Machine-learning estimates, not calculations

| Crystal | Functional | Ideal work of separation (W<sub>sep</sub>) [J/m^2] |
|---|---|---|
| orthorhombic AlGaN<sub>2</sub>(010) [wurtzite (10-10)]/orthorhombic YCuS<sub>2</sub>(100) interface | ML-r2SCAN+rVV10 | 0.74 |
| cubic Co(100)/tetragonal Ti<sub>5</sub>Se<sub>4</sub>(110) interface | ML-r2SCAN+rVV10 | 2 |